Surrogate-model predictions for known or invented materials

| compound | space group | system | method | remark | result |
|---|---|---|---|---|---|
| Ba2CaWO6 (barium calcium tungstate) | P21/c, monoclinic | - | ML-DFT (r2SCAN) | without LO-TO splitting | top zone-centre optical mode 822 cm^-1 |
| ZnxCd1−xSe (x = 0.1875)–Al0.75Ga0.25As0.375Sb0.625 heterointerface, coherently strained to (001)-oriented GaSb | - | - | ML-HSE06 + SOC | this method failed a lab check | conduction-band offset (Al0.75Ga0.25As0.375Sb0.625 minus Zn0.1875Cd0.8125Se) 0.97 eV |
| alpha-ethanedioic acid | - | - | ML-r2SCAN+rVV10 | - | estimated E_gap 3.61 eV |
| LaGaxSc1−xO3 (x = 0.75)–CaSnO3 heterointerface, coherently strained to (001)-oriented SrTiO3 | - | - | an ML model of a dielectric-dependent hybrid + SOC | this method failed a lab check | valence-band offset (LaGa0.75Sc0.25O3 minus CaSnO3) 0.74 eV |
| NaGdI4 | P2/m, monoclinic | - | ML-DFT (r2SCAN) | - | estimated E_gap 2.35 eV |
| Mg3FeRh4O9 | C2/m, monoclinic | - | ML-r2SCAN+U | - | B_0 186 GPa |
| MgZrIr2 | Fm-3m, cubic | - | ML-DFT (r2SCAN) | - | estimated E_gap 0.00 eV |
| NdMg2CCl2 | C2/m, monoclinic | - | ML-r2SCAN+D4 | - | B_0 46.0 GPa |
| Hf5In2B8 | C2/m, monoclinic | - | ML-DFT (r2SCAN) | - | formation energy from the elements -0.86 eV per atom |
| Cu(001)/PdCoO2(01−12) | - | - | ML-r2SCAN+rVV10 | this method failed a lab check | work of separation 2.21 J/m^2 |
| Zr5Ni5Sb2 | Pm-3m | - | ML-DFT (PBEsol) | - | ρ(300 K) 122 μΩ-cm |
| NbNi6Zn5 | P2/m, monoclinic | (14-1)-oriented surface | ML-DFT (r2SCAN) | - | E_surf 1.77 J/m^2 |
| SrTl6Cr2Sb2S10 | P-4 | - | ML-r2SCAN and r2SCAN+rVV10 | - | ε(0) 24.8 |
| Rb4Tl4Ge3WS13 | C2/m, monoclinic | (201)-oriented surface | ML-r2SCAN+rVV10 | - | ionization energy 4.87 eV |
| La3NbO7 | P-1, triclinic | at 300 K | ML-DFT (r2SCAN) | - | isotope-pure lattice thermal conductivity (LTC) 2.37 W/(m·K) |
| La6V4Cu6O25 | Pm | - | ML-hybrid DFT (HSE06) | - | estimated E_gap 3.23 eV |
| Ir3Si2 | R-3c, rhombohedral | - | ML-DFT (r2SCAN) | - | estimated E_gap 0.00 eV |
| La(111)/TaN-terminated Ta2N(10−11) | - | - | ML-r2SCAN+rVV10 | this method failed a lab check | work of separation 2.67 J/m^2 |
| Ga2TeS2 | I41md, tetragonal | magnesium-on-gallium substitution (Mg_Ga), in the growth that favours it most | ML-r2SCAN+rVV10 with HSE06 band edges | further charges may be stable | defect formation energy at mid-gap 0.62 eV |
| Ba2VN3 | Cmce, orthorhombic | interstitial hydrogen atom (H_i), in the growth that favours it most | ML-r2SCAN with HSE06 band edges | further charges may be stable | defect formation energy at mid-gap 0.36 eV |
| hexagonal Pd2Si(10-10) contact to orthorhombic Bi2SiO5(100) | - | - | ML-r2SCAN+rVV10 with HSE06 band edges | this method failed a lab check | electron barrier height 1.01 eV |
| erbium titanate pyrochlore | - | temperature: 300 | ML-DFT (r2SCAN) | - | directionally averaged lattice thermal conductivity κ_l at room temperature for a monoisotopic composition (Peierls–Boltzmann equation, r2SCAN) 1.66 W/(m·K) |
| Ca2ScSbO6 | P21/c, monoclinic | zirconium-on-scandium substitution (Zr_Sc), in the growth that favours it most | ML-r2SCAN with HSE06 band edges | further charges may be stable | defect formation energy at mid-gap -0.35 eV |
| amorphous Se58Al42 oxide | - | - | ML-DFT (r2SCAN) | a learned potential made the glass | estimated band gap (tail states included) 3.36 eV |